Estimates for ideal, clean interfaces

R-3c LaCuO3(01-12) on P42/nmc HgI2(001) | ML-estimated r²SCAN+rVV10 (remark: this method failed a lab check: work of separation) | work of separation: 0.47 J/m²
tetragonal Mo3B2(110) on orthorhombic YF3(010) | ML-estimated r²SCAN+rVV10 (remark: this method failed a lab check: work of separation) | work of separation: 1.01 J/m²
Pnma Ni2Si(101) on Fdd2 Au2O3(110) | ML-estimated r²SCAN+rVV10 (remark: this method failed a lab check: work of separation) | work of separation: 4.65 J/m²
α-Ga(100) on tetragonal TiAl(001) | ML-estimated r²SCAN+rVV10 | work of separation: 4.14 J/m²
Zn(0001) deposited on V-terminated SrVO3(001) (cubic perovskite structure) | ML-estimated r²SCAN+rVV10 (remark: this method has passed no lab check, and failed one on pairs that react) | work of separation: 0.82 J/m²
WC-type ZrTe(10-11) on orthorhombic GeSe(100) | ML-estimated r²SCAN+rVV10 (remark: this method failed a lab check: work of separation) | work of separation: 1.48 J/m²
D03 LaMg3(110) on orthorhombic ZnSiN2(010) | ML-estimated r²SCAN+rVV10 (remark: this method failed a lab check: work of separation) | work of separation: 2.16 J/m²
tetragonal Sr2Nb5O9(001) on cubic TaC(100) | ML-estimated r²SCAN+rVV10 | work of separation: 1.26 J/m²